RhGaGe (space group F-43m) was studied in ML-r2SCAN, where its imaginary part of the dielectric constant due to interband transitions at 1.5 eV equals 9.0. Zr<sub>2</sub>NbRu<sub>5</sub>Cu<sub>2</sub> (space group P4/mbm, tetragonal) was studied in ML-r2SCAN, where its imaginary part of the dielectric constant due to interband transitions at 1.5 eV equals 30.2. Ca<sub>3</sub>Ta<sub>6</sub>AlIr<sub>3</sub> (space group P4/mmm, tetragonal) was studied in ML-r2SCAN, where its imaginary part of the dielectric constant due to interband transitions at 1.5 eV equals 20.9. Within ML-r2SCAN, Sc<sub>6</sub>AgSn (space group Fm-3m, cubic) is found to have an imaginary part of the dielectric constant due to interband transitions at 1.5 eV of 21.9. NiPdBe<sub>2</sub> (space group R-3m, rhombohedral) was studied in ML-r2SCAN, where its imaginary part of the dielectric constant due to interband transitions at 1.5 eV equals 17.4. Ba<sub>8</sub>Zn<sub>3</sub>GaGe<sub>12</sub> (space group Ibam, orthorhombic) was studied in ML-r2SCAN, where its imaginary part of the dielectric constant due to interband transitions at 1.5 eV equals 14.5. Within ML-r2SCAN, Ti<sub>4</sub>Zn<sub>3</sub>CrSi<sub>4</sub> (space group Cm, monoclinic) is found to have an imaginary part of the dielectric constant due to interband transitions at 1.5 eV of 25.7. Within ML-r2SCAN+rVV10, Sr<sub>3</sub>In<sub>3</sub>SnBi<sub>2</sub> (space group P-62m, hexagonal) is found to have an imaginary part of the dielectric constant due to interband transitions at 1.5 eV of 21.9. Sr<sub>2</sub>PtAl<sub>7</sub> (space group P-4m2, tetragonal) was studied in ML-r2SCAN, where its imaginary part of the dielectric constant due to interband transitions at 1.5 eV equals 22.0. Pt<sub>3</sub>Sc (space group Cmmm, orthorhombic) was studied in ML-r2SCAN, where its imaginary part of the dielectric constant due to interband transitions at 1.5 eV equals 21.3. ScAl3Ga9Cu3Ni (space group P4/mmm) was studied in ML-r2SCAN, where its imaginary part of the dielectric constant due to interband transitions at 1.5 eV equals 40.6. Within ML-r2SCAN, Pd<sub>2</sub>AgGe<sub>3</sub> (space group P4/mmm, tetragonal) is found to have an imaginary part of the dielectric constant due to interband transitions at 1.5 eV of 28.2. Within ML-r2SCAN, Ga<sub>3</sub>MgAu<sub>4</sub> (space group Im-3m, cubic) is found to have an imaginary part of the dielectric constant due to interband transitions at 1.5 eV of 31.0. Ca<sub>3</sub>Ni<sub>4</sub>Mn<sub>2</sub> (space group C2/m, monoclinic) was studied in ML-r2SCAN, where its imaginary part of the dielectric constant due to interband transitions at 1.5 eV equals 19.4. HfCrIr<sub>2</sub> (space group P4/mmm, tetragonal) was studied in ML-r2SCAN, where its imaginary part of the dielectric constant due to interband transitions at 1.5 eV equals 25.4. CuTe (space group Fm-3m, cubic) was studied in ML-r2SCAN+rVV10, where its imaginary part of the dielectric constant due to interband transitions at 1.5 eV equals 1.31. Hf<sub>2</sub>BiN (space group P6<sub>3</sub>/mmc, hexagonal) was studied in ML-r2SCAN, where its imaginary part of the dielectric constant due to interband transitions at 1.5 eV equals 26.0. Sr2Sn2Zn (space group P21/m) was studied in ML-r2SCAN+rVV10, where its imaginary part of the dielectric constant due to interband transitions at 1.5 eV equals 15.8. Mg<sub>3</sub>Sc<sub>2</sub>Al (space group P4/mmm, tetragonal) was studied in ML-r2SCAN, where its imaginary part of the dielectric constant due to interband transitions at 1.5 eV equals 28.1. Y<sub>4</sub>Al<sub>8</sub>Ga<sub>7</sub>Ni<sub>2</sub>Pd<sub>2</sub> (space group Cm, monoclinic) was studied in ML-r2SCAN, where its imaginary part of the dielectric constant due to interband transitions at 1.5 eV equals 28.4. Within ML-r2SCAN, Mg<sub>2</sub>Cu<sub>3</sub>Ge (space group P6<sub>3</sub>/mmc, hexagonal) is found to have an imaginary part of the dielectric constant due to interband transitions at 1.5 eV of 29.7. Y<sub>3</sub>Zn<sub>3</sub>RhPd<sub>2</sub> (space group P-62m, hexagonal) was studied in ML-r2SCAN, where its imaginary part of the dielectric constant due to interband transitions at 1.5 eV equals 20.3. Within ML-r2SCAN, TiPt6Mg (space group P321) is found to have an imaginary part of the dielectric constant due to interband transitions at 1.5 eV of 35.7. Sc<sub>9</sub>Cu<sub>2</sub>As<sub>2</sub>Ir<sub>6</sub>Au<sub>13</sub> (space group Cm, monoclinic) was studied in ML-r2SCAN, where its imaginary part of the dielectric constant due to interband transitions at 1.5 eV equals 25.5.